Please note that all values here are machine-learned estimates of the indicated method's results, not actual calculations or measurements. Some random noise has been added.

The ML-r2SCAN+rVV10 result for the interfacial work of separation (both surfaces relaxed, impurity retained by the one that binds it more strongly) of the Cr(110)-on-LaOBr(001) (matlockite structure) interface carrying an amount of B equivalent to 3/4 ML (remark: this method failed a lab check: a work of adhesion's change between two substrates) is 0.3 J m⁻².
The table lists the ML-r2SCAN+rVV10 relaxed work of separation (cost per unit area of detaching the film, with the impurity on the more favourable face) for an overlayer of Pd(111) on MoO2(100) (tugarinovite structure) with 4.9 atoms of N per square nanometre at the buried interface (remark: this method has passed no lab check, and failed one on pairs that react) as about 1.45 J m⁻².
Turning to Ag(111) in contact with RuO2(101) (rutile structure) across an interface containing Cl at a dose of 1.1e15 cm^-2 (remark: not checked against measurements), the ML-r2SCAN interfacial work of separation amounts to 0.47 J m⁻².
Here the work of separation (relaxed separated slabs minus the joined interface, per unit area, with the impurity on its preferred side) for Ag(111) on TaN(001) (rock salt structure) with 0.94 ML of H trapped beneath the film (remark: this method has passed no lab check, and failed one on pairs that react) is given by ML-r2SCAN+rVV10 as 1.4 J m⁻².
Note that the ML-r2SCAN+rVV10 interfacial work of separation for RuO2(101) (rutile structure) covered first with 12.3 atoms/nm² of F and then with Pt(001) (remark: this method has passed no lab check, and failed one on pairs that react) is about 2.0 J m⁻².
With exchange and correlation described by ML-r2SCAN, the relaxed work of separation (cost per unit area of detaching the film, with the impurity on the more favourable face) for the interface between CoAl(110) and TiSi2(111) (C54 structure) containing 11.1 C atoms per square nanometre (remark: not checked against measurements) is 1.87 J m⁻².
